Estimates for ideal, clean interfaces

surrogate r²SCAN+rVV10 run on cubic BaMoO3(111)/tetragonal CuInS2(103) (remark: this method failed a lab check: work of separation) finished: work of separation per unit area = 2.44 J/m^2
surrogate r²SCAN+rVV10 run on monoclinic CuAl(10-1)/rhombohedral MgCN2(01-12) (remark: this method failed a lab check: work of separation) finished: work of separation per unit area = 0.76 J/m^2
surrogate r²SCAN+rVV10 run on Pt(001) on LaAlO3(10−14) (rhombohedral perovskite structure) (remark: this method failed a lab check: a work of adhesion's change between two substrates) finished: interface separation energy = 1.56 J/m^2
surrogate r²SCAN+rVV10 run on rhombohedral ScBO3(10-14)/tetragonal TeO2(100) finished: work of separation per unit area = 0.73 J/m^2